Machine-learning estimates, not calculations

At the ML-r2SCAN+rVV10 level, tetragonal MgGeAs$_2$(001)/orthorhombic BaCeO$_3$(010) shows a work of separation of 1.15 J/m².
At the ML-r2SCAN+rVV10 level, Ce(111) on MgWO$_4$($\bar{1}$11) (remark: this method failed a lab check: a work of adhesion's change between two substrates) shows a work of separation of 2.37 J/m².
According to ML-r2SCAN+rVV10, tetragonal CuInSe$_2$(110)/cubic Cu$_3$NbSe$_4$(110) has a work of separation of 0.69 J/m².
According to ML-r2SCAN+rVV10, La(001) on corundum-type Al$_2$O$_3$(0001) (remark: this method failed a lab check: a work of adhesion's change between two substrates) has a work of separation of 1.79 J/m².
At the ML-r2SCAN+rVV10 level, cubic MgO(100)/tetragonal Y$_2$Ge$_2$O$_7$(001) shows a work of separation of 1.07 J/m².
At the ML-r2SCAN+rVV10 level, cubic BeS(110)/tetragonal Sr$_4$P$_2$O(101) shows a work of separation of 0.59 J/m².
At the ML-r2SCAN+rVV10 level, P-31c Ti3O(10-10) on Cmc21 Si2N2O(110) (remark: this method failed a lab check: work of separation) shows a work of separation of 3.32 J/m².
According to ML-r2SCAN+rVV10, cubic VIr$_3$(110)/cubic BeSe(110) (remark: this method failed a lab check: work of separation) has a work of separation of 2.09 J/m².
According to ML-r2SCAN+rVV10, rhombohedral PtCoO$_2$(0001)/cubic TiRu(100) has a work of separation of 6.93 J/m².
At the ML-r2SCAN+rVV10 level, trigonal Ta$_2$C(01$\bar{1}$1)/orthorhombic Ta$_5$B$_6$(111) shows a work of separation of 4.01 J/m².
At the ML-r2SCAN+rVV10 level, tetragonal V$_3$S(110)/cubic Ir(110) shows a work of separation of 4.58 J/m².
According to ML-r2SCAN+rVV10, I4/mmm ZrH2(101) on C2/m MgV2O6(001) (remark: this method failed a lab check: work of separation) has a work of separation of 1.41 J/m².
At the ML-r2SCAN+rVV10 level, orthorhombic LaAsTe(001)/cubic ZnSe(110) shows a work of separation of 0.51 J/m².
According to ML-r2SCAN+rVV10, cubic VIr$_3$(110)/cubic PrHg(111) has a work of separation of 3.76 J/m².
According to ML-r2SCAN+rVV10, tetragonal RuO$_2$(100)/cubic YPt$_2$(110) has a work of separation of 3.09 J/m².
At the ML-r2SCAN+rVV10 level, orthorhombic KO(110)/hexagonal BN(0001) shows a work of separation of 0.28 J/m².